According to ML-r²SCAN+U, Li3Ni2SbO6 in Fddd (remark: without LO-TO splitting) has an ω_max(Γ) of 648 1/cm.
According to ML-r²SCAN+U, LiFeTiO4 in C2/c has an effective mass of a hole (m*_h) of 2.67 mₑ.
According to ML-r²SCAN+rVV10, Cs14Al2Zn7SiTe15 in P-1 has a conduction-band effective mass of 1.27 mₑ.
According to ML-r²SCAN, Se0.62In0.38 glass (remark: a learned potential made the glass) has a static k value of 18.3.
According to ML-r²SCAN, Mg6RhSb2 in P-62m has a rigidity modulus of 23.1 GPa.
According to ML-r²SCAN, CuTi3N3S2 in R-3m has a formation energy from the elements of -1.40 eV atom⁻¹.
At the ML-r²SCAN level, Ca on InGaP2(001) shows a γ_int of -3.18 J/m².
At the ML-r²SCAN+rVV10 level, Al3Cd4Te5Se2 in Pc shows a direction-averaged phonon thermal conductivity of the isotopically pure crystal at 300 K from the Boltzmann transport equation with r2SCAN of 1.86 W/(m·K).
According to an ML model of a dielectric-dependent hybrid with spin–orbit coupling, the junction between β-Ga2O3 and β-Al1.25In0.5Ga0.25O3, strained to β-Al1.25Ga0.75O3 (001) (remark: this method failed a lab check) has an electron barrier from β-Ga2O3 into β-Al1.25In0.5Ga0.25O3 of 0.36 eV.
According to ML-r²SCAN, a film of Nb3Ga on CdZnTe2(001) has a γ_int of 0.68 J/m².
At the ML-r²SCAN level, a film of FeSn on InAlAs2(001) shows a γ_int of 1.29 J/m².
According to ML-r²SCAN, B-doped Al at 900 K has a free energy of grain boundary segregation of -0.75 eV.
At the ML-r²SCAN+rVV10 with HSE06 band edges level, a Pd(110) contact on LaAsTe(001) (remark: this method failed a lab check) shows a φ_Bn of 0.16 eV.
At the ML-r²SCAN with hybrid band edges level, Nd2Zr2O7/Ge (remark: a learned potential made the glass; this method failed a lab check; 4f levels left out) shows a conduction band offset (CBO, Nd2Zr2O7 relative to Ge) of 2.55 eV.
According to ML-r²SCAN+rVV10, Fm-3m SrS(100) on P3121 GeO2(10-10) (remark: this method failed a lab check) has an ideal work of separation of 1.37 J/m².
At the ML model of the study of adsorption in HSE06+D4 (starting from r²SCAN's structures) level, Sc5C2(001) in C2/m shows a CO adsorption energy (HSE06+D4) of -3.40 eV.
According to ML-HSE06 with spin–orbit coupling, the junction between In0.875Al0.125P and In0.5Al0.5As0.5P0.5, strained to GaAs (001) (remark: this method failed a lab check) has an electron barrier from In0.875Al0.125P into In0.5Al0.5As0.5P0.5 of 0.24 eV.
According to ML-r²SCAN, FeAlIrGa in F-43m has a ħω_p of 3.91 eV.
According to ML-r²SCAN, Cu-doped Rh at 800 K has a free energy of grain boundary segregation of -0.24 eV.
At the ML-r²SCAN level, magnesium silicon titanium oxynitride glass (Mg0.48Si0.44Ti0.08O1.105N0.276) (remark: a learned potential made the glass) shows an energy of formation per atom of -2.55 eV atom⁻¹.
According to ML-r²SCAN+rVV10, the Ni(111)/1L SnSe junction has an energy per unit area to separate the interface into unrelaxed slabs of 1.70 J/m².
According to ML-r²SCAN+rVV10, amorphous Si76Ti16Al8 oxide (remark: a learned potential made the glass) has a ΔE_form of -3.03 eV atom⁻¹.
According to ML-r²SCAN, the (11-1) surface of CoGe in C2/m has a work function Φ of 4.62 eV.
At the ML-RPBE level, the (101) surface of ScPd in P4/mmm shows a DFT-RPBE adsorption energy E_ads of H of -0.48 eV.
At the ML-DD-RSH-CAM level, the F_{Se} defect in ullmannite-type BiIrSe (remark: further charges may be stable) shows a (1+/0) charge transition level above the VBM of 0.98 eV.
At the ML-r²SCAN level, Ac2ScAl7GaO16 in Cc shows a static dielectric constant of 13.2.
At the ML-r²SCAN+rVV10 level, TiO2(101) [I4_1/amd] on top of TiO2(100) [P4_2/mnm] (remark: this method failed a lab check) shows an ideal work of separation of 0.88 J/m².
According to ML-r²SCAN+rVV10 with HSE06 band edges, a ThNi2(0001) contact on Ca2GeO4(100) (remark: this method failed a lab check) has a φ_Bn of 1.46 eV.
According to ML-r²SCAN+rVV10, the Sn_Ag + Ag_Sn antisite pair in AgSn2Te4 in R-3m (charge: 0) has a defect formation energy E_form of a closely spaced antisite pair of 0.41 eV.
According to ML-r²SCAN+rVV10, Nb2AgSe4 (2L) (remark: this method failed a lab check) has a W_sep of 0.413 J/m².
At the ML-r²SCAN+rVV10 level, Nb(110) deposited on NiGe(011) (remark: this method failed a lab check) shows an ideal work of separation of 3.43 J/m².
At the ML-r²SCAN+U level, CaMg30VO32 in P-1 shows an effective mass of a hole (m*_h) of 42 mₑ.